ML estimates (not first-principles results):

Calculations on AuZn(110) on a HfO2(010) [Pbca] substrate with ML-r²SCAN+rVV10 with HSE06 band edges (remark: this method failed a lab check) yield a φBn of 1.72 eV.